Machine-learning estimates, not calculations

{"compound": "Ru (0001) [P63/mmc] grown on CdSe (11-20) [P63mc]", "method": "ML-r²SCAN+rVV10", "remark": "this method failed a lab check: work of separation", "work of separation [J/m²]": 1.8}